Calculated results with some random noise added

compound	system	theory	-1/-2 ionization level above the VBM [eV]
monoclinic HfO2	nearest-neighbour pair of the Ti_Hf substitutional defect and one N atom in place of a host O atom	approximate HSE06	4.17